Calculated results with some random noise added

## orthorhombic HfO2 (hafnium oxide) in No. 29, Sc_{Hf}–Ta_{Hf} pair
approximate HSE06 hybrid DFT results
donor level (+1/0) above E_v: 0.51 eV